Estimates for ideal, clean interfaces

Crystal; Method; Remark; Interfacial work of separation [J/m2]
PtSb (101̄0) (P6₃/mmc) deposited on BiO₂ (100) (C2/c); estimated r2SCAN+rVV10; this method failed a lab check: work of separation; 0.89
AlP (110) (F4̄3m) deposited on LiCoO₂ (101̄4) (R3̄m); estimated r2SCAN+rVV10; -; 1.19
P-3m1 Co2AlSi2(01-11) on Fm-3m SnF3(100); estimated r2SCAN+rVV10; this method failed a lab check: work of separation; 0.59
Cr₃C₂ (001) (Pnma) deposited on GeS (100) (Pnma); estimated r2SCAN+rVV10; this method failed a lab check: work of separation; 2.43
NiGe (001) (Pnma) deposited on InSb (100) (F4̄3m); estimated r2SCAN+rVV10; this method failed a lab check: work of separation; 1.2
P63/mmc Ru(0001) on Fm-3m Al(100); estimated r2SCAN+rVV10; -; 4.66
C (0001) (P6₃/mmc) deposited on CdSe (0001)A (P6₃mc); estimated r2SCAN+rVV10; this method failed a lab check: work of separation; 0.19
YbHg (110) (Pm3̄m) deposited on NiSi (001) (Pnma); estimated r2SCAN+rVV10; -; 2.36
Im-3m Na(110) on P63/mmc MgMoN2(0001); estimated r2SCAN+rVV10; this method failed a lab check: work of separation; 1.22
Ni(001) on La2SiO5(−101) (X1 oxyorthosilicate structure); estimated r2SCAN+rVV10; this method failed a lab check: a work of adhesion's change between two substrates; 1.46
BaMgF₄ (010) (Cmc2₁) deposited on PtP₂ (110) (Pa3̄); estimated r2SCAN+rVV10; -; 0.45
Li(110) on NbC(110) (rock salt structure); estimated r2SCAN+rVV10; this method has passed no lab check, and failed one on pairs that react; 2.76
Fm-3m Pd(100) on P2/c ZnWO4(110); estimated r2SCAN+rVV10; this method failed a lab check: work of separation; 1.39
B₁₃C₂ (0001) (R3̄m) deposited on Ge₂ON₂ (100) (Cmc2₁); estimated r2SCAN+rVV10; this method failed a lab check: work of separation; 3.6
Ti₂GaN (101̄0) (P6₃/mmc) deposited on MgSe₂ (110) (Pa3̄); estimated r2SCAN+rVV10; this method failed a lab check: work of separation; 1.89
P63/mmc Ti2GaC(0001) on R-3m RbTmO2(10-14); estimated r2SCAN+rVV10; this method failed a lab check: work of separation; 1.89
HgIn (112̄0) (R3̄m) deposited on HgCdTe₂ (001) (P4̄m2) [zincblende (100)]; estimated r2SCAN+rVV10; this method failed a lab check: work of separation; 0.67
Cmcm TiSi2(021) on Fm-3m Co(100); estimated r2SCAN+rVV10; -; 4.24
SrZnO₂ (001) (Pnma) deposited on ScAl₃N₄ (010) (Cm) [wurtzite (11-20)]; estimated r2SCAN+rVV10; -; 1.78
Pm-3m HfRu(100) on F-43m ZnS(110); estimated r2SCAN+rVV10; this method failed a lab check: work of separation; 2.27
Ni₃Sn₄ (201̄) (C2/m) deposited on KSmS₂ (0001) (R3̄m); estimated r2SCAN+rVV10; this method failed a lab check: work of separation; 0.48
Na (110)/rock salt-structured LiCl (110) interface; estimated r2SCAN+rVV10; this method failed a lab check: a work of adhesion's change between two substrates; 0.3
TaB₂ (0001) (P6/mmm) deposited on B₆As (0001) (R3̄m); estimated r2SCAN+rVV10; this method failed a lab check: work of separation; 4.79
P4/mmm FeNi(101) on Fd-3m LuRh2(111); estimated r2SCAN+rVV10; -; 4.36
TiAl₃ (001) (I4/mmm) deposited on SrH₂ (100) (Pnma); estimated r2SCAN+rVV10; this method failed a lab check: work of separation; 1.77
C2/m Sr2Ru3O10(100) on Pm-3n Nb3Au(111); estimated r2SCAN+rVV10; -; 4.19
Ni (110) (Fm3̄m) deposited on NiS (112̄0) (R3m); estimated r2SCAN+rVV10; -; 2.97
YCo₅ (0001) (P6/mmm) deposited on LaSeF (0001) (P6₃/mmc); estimated r2SCAN+rVV10; this method failed a lab check: work of separation; 1.16
Fm-3m LaTe(100) on C2 Ni5Ge3(110); estimated r2SCAN+rVV10; -; 1.94
CaSe (100) (Fm3̄m) deposited on CaZn₂As₂ (0001) (P3̄m1); estimated r2SCAN+rVV10; -; 0.58
W₅Si₃ (110) (I4/mcm) deposited on CdS (110) (F4̄3m); estimated r2SCAN+rVV10; this method failed a lab check: work of separation; 2.03
SrPd₂ (100) (Fd3̄m) deposited on ZrSiS (001) (P4/nmm); estimated r2SCAN+rVV10; -; 1.51